Estimated by a model fitted to DFT

* ferroelectric orthorhombic HfO2, N–S complex (N_O–S_O): ML-HSE06 binding energy (positive if they attract) (N_O(+1) + S_O(+2) → N_O–S_O(+3)) 1.97 eV
* sapphire (Al2O3), Ti–W complex (Ti_Al–W_Al): ML-estimated HSE06 binding energy (positive if they attract) (Ti_Al(0) + W_Al(+1) → Ti_Al–W_Al(+1)) 0.29 eV
* monoclinic ZrO2, defect pair of a Na interstitial defect and a vanadium interstitial defect: ML-predicted HSE06 binding energy (positive if they attract) (between neutral defects) 0.81 eV
* 3C-SiC in F-43m, Be–Ca complex (Be_C–Ca_Si): ML-estimated HSE06 binding energy (positive if they attract) (between neutral defects) 2.61 eV
* wurtzite GaN, C–La complex (C_Ga–La_Ga): ML-predicted HSE06 binding energy (positive if they attract) (C_Ga(+1) + La_Ga(0) + e⁻ → C_Ga–La_Ga(0)) 1.04 eV
* cubic In2O3, As–Mo complex (As_O–Mo_In): ML-estimated HSE06 binding energy (positive if they attract) (Fermi level at the conduction band's bottom) 1.3 eV
* diamond-cubic Ge in Fd-3m, Ca–Te complex (Ca_Ge–Te_Ge): surrogate HSE06 binding energy (positive if they attract) (between neutral defects) 2.63 eV